Sc₂CeRb₂Se₆ (C2/m) by ML-r2SCAN and r2SCAN+rVV10 -> ε_inf 5.9
MoIn₂Sr₃O₉ (P3̄m1) by ML-HSE -> ε_inf 4.3
Co(AsF6)F (Imma) by ML-r2SCAN and HSE06 -> ε_inf 2.0
Ag2B2Te3S (P3) by ML-r²SCAN -> optical dielectric constant calculated with r2SCAN 9
Zn₃Na₂S₄ (Ibam) by ML-HSE -> ε_inf 4.4
BaMoS₆Se (P2₁/c) by ML-r²SCAN -> ε_inf 6.4
MoVAlO₇ (P1̄) by ML-r²SCAN -> ε_inf 3.6
Yb₂Cs₅P₂I₉Br₆ (Pnma) by ML-HSE -> ε_inf 3.7
MnY2TeO8 (Cmmm) by ML-r2SCAN+U and HSE06 -> ε_inf 4.5
HgCdTl₂O₃ (C2/m) by ML-r2SCAN+U and HSE06 -> ε_inf 6.1
Mg2RuH4 (Cmcm) by ML-r²SCAN -> ε_inf 6.0
WMoS8 (P-1) by ML-HSE -> ε_inf 6.7
CaAl2P2 (P63/mmc) by ML-HSE -> ε_inf 9
Ca3Fe3TaSi2O14 (P321) by ML-HSE06, on the structure from r2SCAN+U -> ε_inf 3.5
YbMg₂SbO₆ (Fm3̄m) by ML-r2SCAN and PBEsol+U -> ε_inf 4.0
Na₂GeS₃ (C2/m) by ML-r2SCAN and r2SCAN+rVV10 -> ε_inf 4.0
Cu₄SiHg₂BiTe₆Se₂ (Cm) by ML-r²SCAN -> ε_inf 15
TaKSi₂O₇ (P4bm) by ML-r²SCAN -> ε_inf 3.0
Zn₂SrRb₂O₄ (C2/c) by ML-r2SCANh -> ε_inf 3.2
AlSc₆BSe₁₂ (P3̄) by ML-r2SCAN and r2SCAN+rVV10 -> ε_inf 8
Ti₃In₇Ge₆MoF₄₂ (P1̄) by ML-HSE -> ε_inf 2.8
ordered In₀.₂Al₀.₈P (Cmc2₁) by ML-r²SCAN -> optical dielectric constant calculated with r2SCAN 7.8
InLuSr₂Se₅ (Cmc2₁) by ML-r2SCAN and r2SCAN+rVV10 -> ε_inf 6.3
Ga(SeO4)F (C2/c) by ML-HSE -> ε_inf 2.8
Ga₃Mg₃N₅ (P1̄) by ML-r²SCAN -> optical dielectric constant calculated with r2SCAN 5.2
Ag2PdPtS4 (Pbam) by ML-PBEsol+U -> ε_inf 14
S₂I₂O₁₁ (iodyl disulfate) (P2₁/c) by ML-r2SCAN+U+rVV10 and HSE06 -> ε_inf 3.5
Mn₃Zn₂LiO₈ (Pca2₁) by ML-HSE -> ε_inf 5.1
Ba3TeSe2 (I4/mmm) by ML-r2SCAN and r2SCAN+rVV10 -> ε_inf 5.0
AgSrLaBiO6 (P-1) by ML-r²SCAN -> optical dielectric constant calculated with r2SCAN 7.3
AlCd11Te7Br11 (P42/nmc) by ML-r2SCAN and r2SCAN+rVV10 -> ε_inf 5.0
Fe3Rh7O13I (P21/c) by ML-HSE -> ε_inf 7.3